Rough figures, taken from calculations and perturbed at random

Q: What does approximate HSE06 give for the (Zr_Hf–O_i) defect complex in ferroelectric orthorhombic HfO2?
A: The (0/2-) defect level below the bottom of the conduction band is 4.18 eV.

Task: estimate the approximate HSE06 result for the (Al_Hf–C_O) defect complex in HfZrO4 (Pc) (an ordered alloy) (remark: the host may rearrange around Al_Hf–C_O(+5); Al_Hf–C_O(+5) may not be converged).
Answer: (5+/3+) defect level above the top of the valence band 2.5 eV

Q: What does approximate HSE06 give for the (As_C–C_i) defect complex in cubic diamond (C)?
A: The binding energy of the complex for As_C^{+} + C_i^{-} -> (As_C-C_i)^{0} (isolated defects minus complex) is 4.06 eV.

Q: What does approximate HSE06 give for the (Ga_Si–N_O) defect complex in α-quartz SiO2 (P3_221)?
A: The binding energy of the complex for Ga_Si^{0} + N_O^{+} -> (Ga_Si-N_O)^{+} (isolated defects minus complex) is 2.16 eV.

Q: What does approximate r2SCAN give for migration of the Ga interstitial in Si (charge state +1)?
A: The 3D migration energy barrier Em is 1.39 eV.

Task: estimate the approximate HSE06 result for a vacancy of C next to interstitial H in 3C-SiC (F-43m) (remark: the atom fills the vacancy).
Answer: binding energy of the complex for V_C^{2+} + H_i^{+} -> (V_C-H_i)^{3+} (isolated defects minus complex) 0.48 eV

Task: estimate the approximate HSE06 result for the (Ga_In–W_In) defect complex in bixbyite In2O3.
Answer: binding energy of the complex for Ga_In^{0} + W_In^{3+} -> (Ga_In-W_In)^{3+} (isolated defects minus complex) 0.55 eV